The numbers that follow are not calculations or measurements: all are machine-learned estimates of what the specified method would give. Some random noise has been added.

The ML-estimated r2SCAN result for the interfacial work of separation (both surfaces relaxed, impurity retained by the one that binds it more strongly) of Ag(111) on RuO2(110) (rutile structure) with 7.7 O atoms per square nanometre between them (remark: not checked against measurements) is 1.5 J/m2.
Entry for an interface holding 1.3e15 atoms/cm² of Al between CoAl(110) and baddeleyite-type ZrO2(-111) (remark: not checked against measurements): ML-estimated r2SCAN relaxed work of adhesion = about 1.0 J/m2.
ML-estimated r2SCAN+rVV10 predicts the relaxed interfacial work of separation for Sb(0001) bonded to RuB2(110) (ruthenium diboride structure) with S at an areal density of 13.7 nm^-2 in between (remark: this method has passed no lab check, and failed one on pairs that react) to be about 0.74 J/m².
Evaluating the interfacial work of separation (both surfaces relaxed, impurity retained by the one that binds it more strongly) for the Ag(111)/Ti-ended Ti5Si3(10-11) (Mn5Si3 structure) interface with S impurities at 6.6e14 cm⁻² (remark: not checked against measurements) with ML-estimated r2SCAN gives 0.4 J/m2.
Question: For the Tl(0001)/B-ended aluminium diboride-type TaB2(0001) junction incorporating F impurities at 2.7e14 cm⁻² (remark: not checked against measurements), what is the separation energy per unit area (after relaxation, impurity kept on the side that minimizes the energy) in ML-estimated r2SCAN? Answer: 0.7 J/m².
As for the Cu(111)/Cu2O(111) (cuprite structure) junction incorporating S at 2/3 monolayer coverage (remark: not checked against measurements), the work of adhesion (energy per area to part the interface into relaxed surfaces, leaving the impurity where the energy is lower) with ML-estimated r2SCAN comes out at 0.6 J/m².
The ML-estimated r2SCAN+rVV10 value of the separation energy per unit area (after relaxation, impurity kept on the side that minimizes the energy) for Ag(111) on C-ended tungsten carbide-type WC(0001) with F at 2.0 atoms per nm² between them (remark: this method has passed no lab check, and failed one on pairs that react) is about 1.9 J/m2.
Turning to the Bi(0001)/NiSi(011) (MnP structure) stack with Mn at a dose of 1.2e15 cm^-2 between the layers (remark: not checked against measurements), the ML-estimated r2SCAN work of separation amounts to 1.75 J/m².
If you need the relaxed separation work (lower of the values for leaving the impurity on the film or on the substrate) for the Ni(001)/TaN(001) (rock salt structure) interface after the addition of 14.5 atoms/nm² of C (remark: this method has passed no lab check, and failed one on pairs that react), ML-estimated r2SCAN+rVV10 gives 2.58 J/m2.
With ML-estimated r2SCAN, the relaxed separation work (lower of the values for leaving the impurity on the film or on the substrate) for an overlayer of Hf(0001) on Fe2P-type Pd2Si(11-21) with S at a dose of 1.1e15 cm^-2 at the buried interface (remark: not checked against measurements) is 0.9 J/m2.
